Estimated by a model fitted to DFT

With surrogate r2SCAN, we obtain for W migration by the interstitial mechanism in Y3Al5O12 in Ia-3d (garnet, charge +4) an energy barrier for diffusion (excluding formation) of 1.54 eV.